Estimated by a model fitted to DFT

estimated HSE06 hybrid DFT predicts that a defect pair of a P substitutional on Sn and an interstitial H atom in romarchite (SnO) (remark: shallow levels aren't counted) has a transition level above valence band (+2/0) of 0.12 eV. ML-HSE06 hybrid DFT predicts that a defect pair of F on a lattice site and an interstitial H atom in diamond (C) (remark: shallow levels aren't counted) has a transition level above valence band (-1/-2) of 4.83 eV. estimated HSE06 hybrid DFT predicts that a defect pair of an In substitutional on Mg and an interstitial Cr atom in cubic MgO (space group Fm-3m, no. 225) (remark: shallow levels aren't counted) has a transition level above valence band (+4/+3) of 1.28 eV. ML-estimated HSE06 hybrid DFT gives a defect pair of an Al substitutional on C and a Ru substitutional on Si in zinc-blende SiC (remark: shallow levels aren't counted) a transition level above valence band (+2/+1) of 0.38 eV. surrogate HSE06 hybrid DFT predicts that Nb on Ti's site next to Se on O's site in anatase TiO2 (space group I41/amd) (remark: shallow levels aren't counted) has a transition level above valence band (+3/+1) of 1.8 eV. ML-HSE06 hybrid DFT predicts that a defect pair of a Br substitutional on O and a Nb substitutional on Ga in β-Ga₂O₃ (remark: shallow levels aren't counted) has a transition level above valence band (+3/+2) of 2.36 eV. ML-predicted HSE06 hybrid DFT gives a defect pair of a La substitutional on Si and an interstitial Fe atom in beta-Si₃N₄ (remark: shallow levels aren't counted) a transition level above valence band (+2/+1) of 0.8 eV. ML-estimated HSE06 hybrid DFT gives F on N's site next to a vacancy of B in h-BN (space group P63/mmc) (remark: shallow levels aren't counted) a transition level above valence band (+1/0) of 2.47 eV. estimated HSE06 hybrid DFT gives B on Al's site next to Ca on Al's site in alpha-Al2O3 (space group R-3c) (remark: shallow levels aren't counted) a transition level above valence band (+3/+2) of 0.02 eV. estimated HSE06 hybrid DFT gives a defect pair of a F substitutional on O and a P substitutional on Sc in bixbyite Sc₂O₃ (remark: shallow levels aren't counted) a transition level above valence band (-1/-3) of 4.91 eV. surrogate HSE06 hybrid DFT gives Mo on Zn's site next to a vacancy of Zn in wurtzite ZnO (space group P63mc) (remark: shallow levels aren't counted) a transition level above valence band (+1/0) of 1.48 eV. ML-predicted HSE06 hybrid DFT predicts that a defect pair of a Cd substitutional on Ga and a W substitutional on Ga in α-GaN (remark: shallow levels aren't counted) has a transition level above valence band (+1/0) of 2.36 eV. estimated HSE06 hybrid DFT predicts that a defect pair of a Zn substitutional on Ga and an interstitial Fe atom in zinc-blende GaAs (space group F-43m, no. 216) (remark: shallow levels aren't counted) has a transition level above valence band (0/-1) of 1.14 eV. ML-predicted HSE06 hybrid DFT gives a defect pair of a Hf vacancy defect and an interstitial Cu atom in monoclinic HfO₂ (space group P2₁/c, no. 14) (remark: shallow levels aren't counted) a transition level above valence band (-1/-2) of 1.9 eV. ML-HSE06 hybrid DFT gives Ga on Zn's site next to Te on O's site in InGaZnO4 (space group P2/m) (an ordered alloy) (remark: shallow levels aren't counted) a transition level above valence band (+3/+1) of 0.66 eV. estimated HSE06 hybrid DFT predicts that a defect pair of a Zn substitutional on Sn and an interstitial Li atom in rutile SnO₂ (space group P4₂/mnm, no. 136) (remark: shallow levels aren't counted) has a transition level above valence band (0/-1) of 0.82 eV. ML-predicted HSE06 hybrid DFT gives interstitial Na next to interstitial O in alpha-quartz SiO2 (space group P3221) (remark: shallow levels aren't counted) a transition level above valence band (+1/0) of 2.76 eV. ML-predicted HSE06 hybrid DFT predicts that a defect pair of an As substitutional on Si and a Se substitutional on Ge in zinc-blende Si₀.₅Ge₀.₅ (space group F-43m, no. 216) (compositionally ordered alloy) (remark: shallow levels aren't counted) has a transition level above valence band (+1/0) of 0.98 eV. surrogate HSE06 hybrid DFT predicts that Cu on Si's site next to Pd on Si's site in diamond cubic Si (space group Fd-3m) (remark: shallow levels aren't counted) has a transition level above valence band (+1/0) of 0.28 eV. ML-HSE06 hybrid DFT gives a defect pair of a S vacancy defect and an interstitial Na atom in molybdenite (MoS₂) (space group P6₃/mmc, no. 194) (remark: shallow levels aren't counted) a transition level above valence band (0/-1) of 0.93 eV. ML-estimated HSE06 hybrid DFT gives Re on Zn's site next to a vacancy of S in zinc-blende ZnS (space group F-43m) (remark: shallow levels aren't counted) a transition level above valence band (+1/0) of 1.94 eV. surrogate HSE06 hybrid DFT predicts that a defect pair of a S substitutional on O and an O vacancy defect in tetragonal TiSrO₃ (remark: shallow levels aren't counted) has a transition level above valence band (+4/+2) of 1.52 eV. surrogate HSE06 hybrid DFT gives Ti on Ge's site next to a vacancy of O in alpha-quartz GeO2 (space group P3121) (remark: shallow levels aren't counted) a transition level above valence band (+2/0) of 2.98 eV. surrogate HSE06 hybrid DFT predicts that a defect pair of a Mn substitutional on Hf and an interstitial C atom in monoclinic ordered Hf₀.₅Zr₀.₅O₂ (space group Pc, no. 7) (compositionally ordered alloy) (remark: shallow levels aren't counted) has a transition level above valence band (-3/-4) of 4.29 eV.